- SbCuS₂ (Pnma, #62), neutral S vacancy (V_{S}), S-rich regime: ML-HSE06+D3 formation energy 2.0 eV
- Al₇GaP₈ (F-43m, #216), P self-interstitial (Pᵢ): ML-r²SCAN+rVV10 with HSE06 band edges (remark: further charges may be stable) transition level above valence band (0/-1) 1.4 eV
- MgₓZn₁₋ₓO (x = 0.25)/InₓGa₁₋ₓN (x = 0.125) heterojunction grown on GaN(10−10): ML-HSE06 with spin–orbit coupling (remark: this method failed a lab check) hole barrier from the first layer into the second -0.3 eV
- Tl₄In₁₂Se₅S₁₅ (110) surface (C2/m, #12), from the bulk band edges: ML-HSE06 ionization energy 6.0 eV
- Cd2ZnSe3 (P21/c), (100) surface: ML-r²SCAN+rVV10 ionization energy 6.0 eV
- B solute in hcp Co at 750 K: ML-r2SCAN free energy of segregation to grain boundaries -1.3 eV
- ZrTeO₅ (C2/c, #15): ML-r2SCAN hole mass 1.9 m_e
- amorphous HfO₂ covered by crystalline NbW: ML-r2SCAN (remark: a learned potential made the glass) unrelaxed work of separation 3.0 J/m²
- Cs3SnTe3 (C2/m): ML-DD-r²SCANH with spin-orbit coupling predicted band gap 2.4 eV
- RhAsS₄ (20-1) surface (C2/m, #12), from the bulk band edges: ML-r2SCAN ionization energy 6.0 eV
- ML ZrS₂/ZrSiTe interface: ML-r²SCAN+rVV10 with HSE06 band edges (remark: this method failed a lab check) electron barrier 0.3 eV
- Zn₄(NH₂)₄BrF₃ (Cm, #8): ML-r2SCAN predicted band gap 3.5 eV
- BaSrCa₂P₂N₆ (P-3m1, #164), Ba vacancy (V_{Ba}): ML-HSE06 (remark: further charges may be stable) transition level above valence band (+1/0) 0.1 eV
- BeGe2P2 (P21), Ge migration by the vacancy mechanism, charge: 3, path: the easiest: ML-HSE06 on a learned potential's paths migration barrier 1.1 eV
- a-SiO₂/a-HfO₂ heterostructure with a ternary oxide interlayer of 50 cation% La and 50 cation% U: ML-r2SCAN (remark: a learned potential made the glass; this method failed a lab check; the HfO2 is largely crystalline) threshold shift -0.33 V
- CdSe/InₓAl₁₋ₓSb (x = 0.4375) heterojunction grown on In₀.₂₅Al₀.₇₅Sb(001): ML-HSE06 with spin–orbit coupling (remark: this method failed a lab check) hole barrier from the first layer into the second -1.1 eV